Estimates for ideal, clean interfaces

ML-predicted r2SCAN+rVV10 gives zirconium dodecaboride (111) on tantalum carbide (100) a work of separation of 2.98 J/m².
ML-predicted r2SCAN+rVV10 predicts that YMg(100) on CuAu3(100) has a work of separation of 3.64 J/m².
ML-predicted r2SCAN+rVV10 gives gold(110) on Mo5Ge3(110) a work of separation of 3.08 J/m².
ML-predicted r2SCAN+rVV10 predicts that Pm-3m ScRh3(100) on I4/mmm Pt2Si(112) has a work of separation of 3.91 J/m².
ML-predicted r2SCAN+rVV10 gives I41md NbAs(001) on P-43m Cu3TaSe4(100) (remark: this method failed a lab check: work of separation) a work of separation of 1.72 J/m².
ML-predicted r2SCAN+rVV10 gives YNi2(111) on barium zirconate (100) (remark: this method failed a lab check: work of separation) a work of separation of 2.37 J/m².
ML-predicted r2SCAN+rVV10 gives SrMg(110) on YGe(010) a work of separation of 1.51 J/m².
ML-predicted r2SCAN+rVV10 gives rhodium(110) on LaRh2(100) a work of separation of 4.02 J/m².
ML-predicted r2SCAN+rVV10 predicts that tantalum dioxide (100) on hafnium germanate (001) (remark: this method failed a lab check: work of separation) has a work of separation of 1.74 J/m².
ML-predicted r2SCAN+rVV10 predicts that rhodium(110) on calcium titanate (100) (remark: this method failed a lab check: work of separation) has a work of separation of 1.58 J/m².
ML-predicted r2SCAN+rVV10 predicts that Zr5Te4(100) on barium fluoride (110) (remark: this method failed a lab check: work of separation) has a work of separation of 0.52 J/m².
ML-predicted r2SCAN+rVV10 gives manganese antimonide (10-10) on NbRh3(100) a work of separation of 3.06 J/m².
ML-predicted r2SCAN+rVV10 gives Nb3Se4(11-20) on fcc cobalt(100) a work of separation of 1.85 J/m².
ML-predicted r2SCAN+rVV10 gives barium orthovanadate (01-15) on MgMoN2(10-12) a work of separation of 1.19 J/m².
ML-predicted r2SCAN+rVV10 predicts that P63/mmc Tl(0001) on Fm-3m Au(111) has a work of separation of 1.56 J/m².
ML-predicted r2SCAN+rVV10 predicts that ErMg(100) on strontium titanate (100) (remark: this method failed a lab check: work of separation) has a work of separation of 3.7 J/m².
ML-predicted r2SCAN+rVV10 predicts that lead selenide (100) on YNiSb(100) has a work of separation of 1.68 J/m².
ML-predicted r2SCAN+rVV10 gives NdCd(100) on silicon(100) (remark: this method failed a lab check: work of separation) a work of separation of 3.77 J/m².
ML-predicted r2SCAN+rVV10 gives SrPd5(0001) on NbIr(110) a work of separation of 4.99 J/m².
ML-predicted r2SCAN+rVV10 gives YAg(111) on molybdenum monocarbide (11-20) a work of separation of 2.9 J/m².
ML-predicted r2SCAN+rVV10 gives Ba2Nb5O9(001) on Ba2NF(10-14) (remark: this method failed a lab check: work of separation) a work of separation of 2.4 J/m².
ML-predicted r2SCAN+rVV10 predicts that Hf3Te2(001) on PZT 50/50 (110) [perovskite (100)] (remark: this method failed a lab check: work of separation) has a work of separation of 0.43 J/m².
ML-predicted r2SCAN+rVV10 predicts that Re(0001) on TiO2(100) (rutile structure) (remark: this method failed a lab check: a work of adhesion's change between two substrates) has a work of separation of 1.37 J/m².
ML-predicted r2SCAN+rVV10 predicts that YZn(100) on Mo5Ge3(100) has a work of separation of 2.89 J/m².